Estimates, from a fitted model

Columns: ML-estimated elastic constant C11 [GPa]; ML-estimated modulus of rigidity [GPa]; ML-estimated polycrystalline bulk modulus [GPa]; ML-estimated thermal conductivity [W/(m K)]; ML-estimated Debye temperature Θ_D [K]
TaAu4: 250 44 181 37.7 186
CsKCl2: 38 9 17.1 1.38 176
NbMoAu: 310 80 211 35.9 294
La2Tc2O7: 270 72 156 3.49 437
fluorine: 6.3 3.5 4.01 2.33 157
ordered InAs0.75P0.25: 90 30 61 12.4 253
Al0.792Sb0.008Co6.32W0.88 (Pm-3m): 270 100 207 21.9 455
P8N: 140 27 33.7 10.0 350
ZrZnO3: 310 73 176 4.60 503
OsIrS4: 270 80 172 16.9 354
Li2PdSb: 90 29 71 40.3 279
CeYb2B2C (I4/mmm, No. 139): 170 44 85 5.5 270
LiBaN: 79 19 42.6 2.05 239
thulium trihydride: 170 57 91 7.2 426
Ca0.081Mn2.1937Be0.069Al1.9Zn0.7313Si3O12: 300 90 182 3.48 712
KNaO20Te7Zn4: 75 21 42.0 1.23 271